Estimates from a network trained on simulations for real and hypothetical materials:

ML-r²SCAN predicts that a-HfO2 with a largely disordered Tl metal gate (remark: a learned potential made the glass; this method failed a lab check) has a metal gate effective work function of 3.89 eV.